Surrogate-model predictions for materials that may not exist (not first-principles results):

Formula  Symmetry  Theory  Small-sphere absorption in water over the 400–700 nm range [μm²/μm³]
ordered BiTe0.25S0.75  Pm  ML-r2SCAN+rVV10  8.42
Sr4Cu21Ir3Rh16  C2/m  ML-r2SCAN  15.0
Au2Sb  I4/mmm  ML-r2SCAN  11.4
Ta2Ti2Nb4FeSn2W  Pmm2  ML-r2SCAN  11.8
B4PtGaO  Cmcm  ML-r2SCAN  13.8
Ba3Au2Sn4  C2/m  ML-r2SCAN  16.7
Hf2Cu3ReSiRu  P4/mmm  ML-r2SCAN  11.4
Mn6HfIr  P4/mmm  ML-r2SCAN  11.7
Pt2NiGe  I-4m2  ML-r2SCAN  13.4
ScSn11Ag  C2/m  ML-r2SCAN  8.34
Mn2N  Pbcn  ML-r2SCAN  15.5
Pa5Cr4B6Ir15  P4/mmm  ML-r2SCAN  9.7
Ta3Mn3Si6Ni16  R3  ML-r2SCAN  12.9
ScLaSn3  Cmmm  ML-r2SCAN  14.3
ZnTe2  Cmcm  ML-r2SCAN+rVV10  13.6
PdAuZnAl  F-43m  ML-r2SCAN  28.6